According to ML-PBE0, HfCO4 (space group #65) (remark: without LO-TO splitting) has a top zone-centre optical mode of 1565 1/cm. According to ML-r²SCAN, SrCaF4 (space group Cmc21) (remark: without LO-TO splitting) has a top zone-centre optical mode of 449 1/cm. According to ML-r²SCAN, Sc5Sb2As2 (space group #64) (remark: without LO-TO splitting) has a top zone-centre optical mode of 271 1/cm. According to ML-r²SCAN, Hf2Pr2O7 (space group #12) (remark: without LO-TO splitting) has a top zone-centre optical mode of 817 1/cm. According to ML-r2SCAN+rVV10, KSn2Br5 (space group I4/mcm) (remark: without LO-TO splitting) has a top zone-centre optical mode of 176 1/cm. According to ML-r2SCANh, PrBW2N6 (space group #146) (remark: without LO-TO splitting) has a top zone-centre optical mode of 1276 1/cm. At the ML-r²SCAN level, W2Pb4Mg5Li4O17 (space group #225) (remark: without LO-TO splitting) shows a top zone-centre optical mode of 818 1/cm. According to ML-r²SCAN, BiMg2PO6 (space group #141) (remark: without LO-TO splitting) has a top zone-centre optical mode of 1045 1/cm. According to ML-r²SCAN, CrVO4H2 (space group #1) (remark: without LO-TO splitting) has a top zone-centre optical mode of 2733 1/cm. At the ML-r2SCAN0 level, Mo3CdLu2Ac2O16 (space group #1) (remark: without LO-TO splitting) shows a top zone-centre optical mode of 914 1/cm. According to ML-r²SCAN, Pu3KCs4O12 (space group #71) (remark: without LO-TO splitting) has a top zone-centre optical mode of 737 1/cm. According to ML-r2SCAN+U, Mg2Mn3Ni3IO12 (space group P23) (remark: without LO-TO splitting) has a top zone-centre optical mode of 738 1/cm. At the ML-PBE0 level, Nb2Ta4Sr6O21 (space group #85) (remark: without LO-TO splitting) shows a top zone-centre optical mode of 926 1/cm. At the ML-r2SCAN+U level, GaMnSr2O5 (space group #46) (remark: without LO-TO splitting) shows a top zone-centre optical mode of 732 1/cm. According to ML-r²SCAN, Pb2Ba3O3 (space group #121) (remark: without LO-TO splitting) has a top zone-centre optical mode of 413 1/cm. According to ML-r²SCAN, Cu8TcTe20Mo7 (space group #146) (remark: without LO-TO splitting) has a top zone-centre optical mode of 281 1/cm.